Values estimated by a neural network for real and hypothetical materials.

Q: What does ML-r2SCAN+rVV10 give for Ca2CdAs2 (Cmc2_1)?
A: The hole mass is 0.47 m_e.

Q: What does ML-r2SCAN+rVV10 give for CH3Br (Cmc2_1)?
A: The hole mass is 2.81 m_e.

Task: estimate the ML-r2SCAN+rVV10 result for C13H18N4O3 (C2/c).
Answer: hole mass 8.9 m_e

Q: What does ML-r2SCAN+U give for SrPbV2O8 (C2/c)?
A: The hole mass is 4.1 m_e.

Task: estimate the ML-r2SCAN+rVV10 result for Er6NiCl10 (P-1).
Answer: hole mass 1.24 m_e

Task: estimate the ML-r²SCAN result for Ca2ZnMoO6 (P-1).
Answer: hole mass 2.23 m_e

Q: What does ML-r²SCAN give for Cs2U2O7 (P2_1/c)?
A: The hole mass is 4.0 m_e.

Task: estimate the ML-r²SCAN result for Cu2HgGeS4 (Pmn21).
Answer: hole mass 0.93 m_e

Task: estimate the ML-r²SCAN result for Ba7ZnSn12O32 (Cm).
Answer: hole mass 6.2 m_e

Q: What does ML-r²SCAN give for HMgNbO4 (Cmcm)?
A: The hole mass is 2.34 m_e.

Q: What does ML-r²SCAN give for AlGa10S10 (Pbam)?
A: The hole mass is 1.39 m_e.

Task: estimate the ML-r2SCAN+rVV10 result for Zr10H19F2As5O2 (P2_1).
Answer: hole mass 0.83 m_e

Q: What does ML-r²SCAN give for MgGe2O5 (I422)?
A: The hole mass is 3.3 m_e.

Q: What does ML-r²SCAN give for Sc2SeS2 (P1)?
A: The hole mass is 0.60 m_e.

Task: estimate the ML-r2SCAN+rVV10 result for HfAl2As6S14 (P1).
Answer: hole mass 2.17 m_e

Q: What does ML-r2SCAN+rVV10, averaged at 300 K give for CsTc2As9O21 (P-1)?
A: The mean hole mass is 9.2 mₑ.

Q: What does ML-r²SCAN give for Sr3Zn3Ge4O14 (P2_1/c)?
A: The hole mass is 11.7 m_e.

Q: What does ML-r²SCAN give for Cs4Tm3Sn2O4F9 (P-1)?
A: The hole mass is 2.20 m_e.

Task: estimate the ML-r²SCAN result for Rb2HfF6 (Pa-3).
Answer: hole mass 31.1 m_e

Task: estimate the ML-r2SCAN+rVV10, averaged at 300 K result for CH7F5N4Zr (Pnma).
Answer: mean hole mass 5.9 mₑ

Task: estimate the ML-r²SCAN result for MgEu(OH)2Br2 (P2_1).
Answer: hole mass 33 m_e

Task: estimate the ML-r2SCAN+rVV10 result for Cs2SeI4Cl2 (I4/mmm).
Answer: hole mass 1.00 m_e

Task: estimate the ML-r2SCAN+rVV10 result for C12H8Cl2N2O2Os (Pc).
Answer: hole mass 11.6 m_e

Q: What does ML-r2SCAN+rVV10 give for Rb3AgSe2 (R-3c)?
A: The hole mass is 8.7 m_e.